{"compound": "S8Ta3W", "space_group": "Imm2, #44", "method": "ML-r²SCAN+rVV10", "modulus of rigidity [GPa]": 34}
{"compound": "MoO6Sr3", "space_group": "R3, #146", "method": "ML-r²SCAN+rVV10", "modulus of rigidity [GPa]": 39}